O3PbTi (space group P2_1/m) by ML-r2SCAN meta-GGA -> high-frequency dielectric constant 5.03
NiP4Si3 (space group I-42m) by ML-r2SCAN meta-GGA -> r2SCAN electronic dielectric constant 16.7